These calculated values have been blurred a little, so none is exact.

For migration of the B_Si–V_Si pair in fluorite-type cobalt disilicide (Fm3̄m, cubic), we find the approximate r2SCAN meta-GGA 3D migration energy barrier E_m to be 1.22 eV.
We report the approximate r2SCAN meta-GGA 3D migration energy barrier E_m for diffusion of interstitial platinum in bixbyite yttrium oxide (Ia3̄, cubic, 2+ charge state) as 1.50 eV.
Applied to diffusion of interstitial hafnium in wurtzite beryllium oxide (P6₃mc, hexagonal, 4+ charge state), approximate r2SCAN meta-GGA gives the E_mig within the (0 0 1) plane as about 2.21 eV.
If you need the 3D migration energy barrier E_m for diffusion of interstitial bromine in rhombohedral lanthanum aluminate (R3̄c, rhombohedral, 1+ charge state), approximate HSE06 hybrid DFT gives 1.67 eV.
